Machine-learning estimates for real and hypothetical materials (not first-principles results):

[ML-DFT (r2SCAN)] La3Re gate electrode on ZrO2 (remark: a learned potential made the glass; this method failed a lab check): effective work function = 3.56 eV
[ML-r²SCAN and PBEsol+U] monoclinic UCu2K2S4 (C2/m): ε_inf = 6.70
[ML-r²SCAN+rVV10 with HSE06 band edges] cubic C(110)/Se(10-10) heterostructure: valence band offset ΔE_v (positive if lower in Se) = -1.15 eV
[ML-hybrid DFT (HSE06)] rhombohedral Ag3BO3 (R-3c), Ni on the Ag site (NiAg) (remark: further charges may be stable): acceptor ionization energy (-1/0) = 2.44 eV
[ML-RPBE] hexagonal Sc4As3Te (P6_3/mmc), (10-11) face: DFT (RPBE) adsorption energy for N* = -0.36 eV
[ML-r²SCAN+rVV10 with HSE06 band edges] orthorhombic SnTiTe4 (Cmc2_1), Sn monovacancy (VSn) (remark: further charges may be stable): acceptor ionization energy (-1/0) = 0.17 eV
[ML-GW (G₀W₀@HSE06)] monoclinic HgAg2GeTe3As2S6 (C2/c): predicted energy band gap = 1.77 eV
[ML-DFT (r2SCAN)] orthorhombic Pt3Bi4Ta7 (P2_12_12_1), (210) face: E_vac − E_F = 4.14 eV
[ML-r²SCAN with HSE06 band edges] monoclinic LaSbO4 (P2/c), Co on the Sb site (CoSb) (remark: further charges may be stable): acceptor ionization energy (-1/0) = 1.72 eV
[ML-HSEsol] Ag8In7GaSe8O8 (C2): predicted energy band gap = 0.73 eV
[ML-r²SCAN+rVV10] VN(100) on a CaGeN2(001) substrate (remark: this method failed a lab check): ideal work of separation = 1.86 J/m^2
[ML-HSE06 with spin–orbit coupling] Si1−xGex (x = 0.75)/AlxGa1−xAs (x = 0.5) on AlAs0.25Sb0.75(001) (remark: this method failed a lab check): conduction band offset ΔE_c (positive if lower in Si0.25Ge0.75) = 0.49 eV